# Approximate values from a learned model for real and hypothetical materials

CsFeGeTe4 (I-4)
functional: ML-HSE06
predicted least direct gap with spin-orbit coupling: 1.2 eV